Estimated by a model fitted to DFT

Formula  Functional  Remark  Work of separation [J/m²]
PrPt$_2$(100)/NbP(103) stack  ML-r2SCAN+rVV10  -  2.77
TaN(10$\bar{1}$1) [P$\bar{6}$m2]/Ag(100) stack  ML-r2SCAN+rVV10  -  2.88
Cmcm NiB(110) on I4/mmm La2O2Te(102)  ML-r2SCAN+rVV10  this method failed a lab check: work of separation  1.38
Pm-3m LaB6(111) on R-3m Ti5Al2C3(0001)  ML-r2SCAN+rVV10  -  3.56
Mo$_2$B(211)/NiMnSb(100) stack  ML-r2SCAN+rVV10  -  3.68
PtP$_2$(100)/Mg$_2$Sn(111) stack  ML-r2SCAN+rVV10  -  1.33
Mo$_3$Si(110)/Pt$_2$Te$_3$(0001) stack  ML-r2SCAN+rVV10  -  2.34
P-43m Cu3NbSe4(110) on R-3m KNdTe2(10-14)  ML-r2SCAN+rVV10  -  0.64
MgAg(111)/Mo(111) stack  ML-r2SCAN+rVV10  -  3.69
LaMg$_2$(111)/FePt(101) stack  ML-r2SCAN+rVV10  -  3.15
Ni$_3$N(10$\bar{1}$1)/Gd$_2$BiO$_2$(101) stack  ML-r2SCAN+rVV10  -  2.23
HfW$_2$(111)/TaN(11$\bar{2}$0) [P$\bar{6}$2m] stack  ML-r2SCAN+rVV10  -  4.58